A fitted model's guesses for known or invented materials.

Formula  Symmetry  System  Functional  Remark  Result
Au5Cr4La  P4/mmm  (103) surface plane  ML-r2SCAN+rVV10  -  E_surf 1.4 J/m²
Rh (001) deposited on ZnAl2O4 (001) (spinel type)  -  -  ML-r2SCAN+rVV10  this method failed a lab check  work of separation W_sep 1.3 J/m²